Task: estimate the ML-r2SCAN meta-GGA result for Hf3Ga8Ag2B3Se17 (P63/mmc).
Answer: resistivity ρ at 300 K 118 micro-ohm cm

Q: What does ML-r2SCAN meta-GGA give for tetragonal ordered Hf0.5Ti0.5Ir (P4/mmm, no. 123)?
A: The resistivity ρ at 300 K is 22.4 micro-ohm cm.

Q: What does ML-GGA-PBEsol give for hexagonal CPbTh2 (P63/mmc, no. 194)?
A: The resistivity ρ at 300 K is 37.7 micro-ohm cm.

Q: What does ML-GGA-PBEsol give for tetragonal Nb5Te4 (I4/m, no. 87)?
A: The resistivity ρ at 300 K is 74 micro-ohm cm.

Q: What does ML-GGA-PBEsol give for tetragonal Au3Fe (I4/mmm, no. 139)?
A: The resistivity ρ at 300 K is 12.7 micro-ohm cm.

Task: estimate the ML-GGA-PBEsol result for trigonal N3Ti2Zr (P-3m1, no. 164).
Answer: resistivity ρ at 300 K 19.1 micro-ohm cm

Q: What does ML-r2SCAN meta-GGA give for monoclinic Ir2Ti4Zn3 (C2/m, no. 12)?
A: The resistivity ρ at 300 K is 83 micro-ohm cm.

Q: What does ML-r2SCAN meta-GGA give for orthorhombic AlBi2Tb2 (Immm, no. 71)?
A: The resistivity ρ at 300 K is 41.0 micro-ohm cm.

Q: What does ML-r2SCAN meta-GGA give for TiCo3 (Pmmn)?
A: The resistivity ρ at 300 K is 36.3 micro-ohm cm.

Task: estimate the ML-r2SCAN meta-GGA result for orthorhombic Hf3La25N2P18Se8 (Cmmm, no. 65).
Answer: resistivity ρ at 300 K 59 micro-ohm cm

Task: estimate the ML-GGA-PBEsol result for orthorhombic AgIn5Mg6 (Cmmm, no. 65).
Answer: resistivity ρ at 300 K 7.6 micro-ohm cm

Task: estimate the ML-r2SCAN meta-GGA result for tetragonal B2Y3 (P4/mbm, no. 127).
Answer: resistivity ρ at 300 K 112 micro-ohm cm

Task: estimate the ML-r2SCAN meta-GGA result for tetragonal PtSb2Y (P4/nmm, no. 129).
Answer: resistivity ρ at 300 K 54 micro-ohm cm

Q: What does ML-r2SCAN meta-GGA give for orthorhombic B6Co2La (Immm, no. 71)?
A: The resistivity ρ at 300 K is 35.3 micro-ohm cm.

Task: estimate the ML-r2SCAN meta-GGA result for orthorhombic As3Au5K (Cmcm, no. 63).
Answer: resistivity ρ at 300 K 97 micro-ohm cm

Task: estimate the ML-GGA-PBEsol result for orthorhombic Bi2P2Pd7Sn (Immm, no. 71).
Answer: resistivity ρ at 300 K 26.5 micro-ohm cm